Surrogate-model predictions

Compound, System, Theory, Pair binding energy for EF at the CBM (isolated defects minus complex) [eV]
m-HfO2, Te–Ca complex (Te_O–Ca_Hf), ML-estimated HSE06 hybrid DFT, 0.27